Estimates, from a fitted model

Columns: ML-estimated Young modulus [GPa]; ML-estimated volume per atom [Å³ per atom]
Fm-3m LiHfZrVTaC₅: 360 11.21
Pt0.74Rh0.26: 220 14.70
BaMg: 25 41.3
Co₀.₁Pt₀.₉: 220 14.65
Sn₂CS: 64 20.4
Eu4B3P4: 100 20.5
Ag2S0.92Se0.08: 27 19.32
Sc₂Mn₂Pd: 110 17.27
Ti₀.₇₁Hf₀.₂₉N: 440 10.24
SrDyPd: 42 29.1
Hf₀.₉₂Al₀.₀₈: 140 21.9
Hf₀.₉Zr₀.₁B₂: 540 9.97
P4₁ Y₂Si₁.₉₉Ge₀.₀₁O₇: 180 12.35
NiBiSeO: 80 17.10
SmP₂FeO₈: 130 12.22
Fm-3m Zn₂Si₀.₉₈Ni₀.₀₂: 110 16.96
TiNb₄CAu₄: 190 15.97
Ba₃S₄: 50 29.4
Nb₀.₁V₀.₉N: 390 9.12
Ti2SbSe: 130 19.43
VSn: 160 18.73
CaSi₆Ag: 100 18.99
Hf₂WN₃: 360 11.15
BaCaGe: 45 33.3